Machine-learning estimates, not calculations

Crystal, System, Theory, Binding energy (positive if they attract) (between neutral defects) [eV]
ferroelectric orthorhombic HfO2, In–C complex (In(Hf)–C(O)), ML-estimated HSE06, 3.11